In2AlAsP2 [C2], Al and As on each other's sites, charge: 0 | ML-r2SCAN meta-GGA | antisite pair formation energy (nearby sites) 2.89 eV
SrPdGe3 [I4mm], Pd_Ge + Ge_Pd antisite pair, charge: 0 | ML-r2SCAN meta-GGA | antisite pair formation energy (nearby sites) 0.50 eV
CoAu [Pm-3m], Co_Au + Au_Co antisite pair, charge: 0 | ML-r2SCAN meta-GGA | antisite pair formation energy (nearby sites) 0.51 eV
ZrCuAu [P-6m2], Au and Cu on each other's sites, charge: 0 | ML-r2SCAN meta-GGA | antisite pair formation energy (nearby sites) 0.33 eV
Co6Sn6Ge7Mo6 [Pnnm], Mo and Ge on each other's sites, charge: 0 | ML-r2SCAN meta-GGA | antisite pair formation energy (nearby sites) 1.95 eV
CrFe3Ru6W3 [C2/m], Fe_Ru + Ru_Fe antisite pair, charge: 0 | ML-r2SCAN meta-GGA | antisite pair formation energy (nearby sites) -0.28 eV
MnAsF6 [I4/mmm], Mn_As + As_Mn antisite pair, charge: 0 | ML-r²SCAN+U | antisite pair formation energy (nearby sites) 0.89 eV
Co2Al3Sn3 [P21/c], Al_Sn + Sn_Al antisite pair, charge: 0 | ML-r2SCAN meta-GGA | antisite pair formation energy (nearby sites) 0.35 eV
strontium indate [P21/c], Sr_In + In_Sr antisite pair, charge: 0 | ML-r2SCAN meta-GGA | antisite pair formation energy (nearby sites) 1.18 eV
ScTiCN [P4/nmm], Ti_C + C_Ti antisite pair, charge: 0 | ML-r2SCAN meta-GGA | antisite pair formation energy (nearby sites) 7.52 eV
Na3HfRuO6 [R-3c], Ru and Na on each other's sites, charge: 0 | ML-r2SCAN meta-GGA | antisite pair formation energy (nearby sites) 3.21 eV
Al2Ge4O11 [P-1], Al_Ge + Ge_Al antisite pair, charge: 0 | ML-r²SCAN+rVV10 | antisite pair formation energy (nearby sites) 0.39 eV
K2Li2CeS4 [C2/m], Li_Ce + Ce_Li antisite pair, charge: 0 | ML-r2SCAN meta-GGA | antisite pair formation energy (nearby sites) 1.77 eV
Ca4MgGa3 [P4/mmm], Mg_Ca + Ca_Mg antisite pair, charge: 0 | ML-r2SCAN meta-GGA | antisite pair formation energy (nearby sites) 0.53 eV
hafnium digermanide [P63/mmc], Ge_Hf + Hf_Ge antisite pair, charge: 0 | ML-r2SCAN meta-GGA | antisite pair formation energy (nearby sites) 3.12 eV
CaLaB3Pd2W [Cmm2], B_Ca + Ca_B antisite pair, charge: 0 | ML-r2SCAN meta-GGA | antisite pair formation energy (nearby sites) 4.80 eV
AcScAlNO7 [C2/c], Ac and Sc on each other's sites, charge: 0 | ML-r2SCAN meta-GGA | antisite pair formation energy (nearby sites) 2.71 eV
MgTiFe4 [P3m1], Mg_Ti + Ti_Mg antisite pair, charge: 0 | ML-r2SCAN meta-GGA | antisite pair formation energy (nearby sites) 0.06 eV
URu2Al10 [Cmcm], Al_Ru + Ru_Al antisite pair, charge: 0 | ML-r2SCAN meta-GGA | antisite pair formation energy (nearby sites) 1.81 eV
triclinic sodium scandium fluoride (NaScF6) [P-1], one sodium and one scandium atom with their lattice sites swapped, charge: 0 | ML-r2SCAN meta-GGA | antisite pair formation energy (nearby sites) 1.46 eV
LaAgSn [P63mc], Ag and Sn on each other's sites, charge: 0 | ML-r2SCAN meta-GGA | antisite pair formation energy (nearby sites) 1.50 eV
SnSbSe3 [P21/m], Sb_Sn + Sn_Sb antisite pair, charge: 0 | ML-r²SCAN+rVV10 | antisite pair formation energy (nearby sites) 0.07 eV
Ga3NiAl2Pd [Fd-3m], Al_Ni + Ni_Al antisite pair, charge: 0 | ML-r2SCAN meta-GGA | antisite pair formation energy (nearby sites) 1.48 eV
cadmium metatantalate [Pnma], Cd_Ta + Ta_Cd antisite pair, charge: 0 | ML-r2SCAN meta-GGA | antisite pair formation energy (nearby sites) 2.62 eV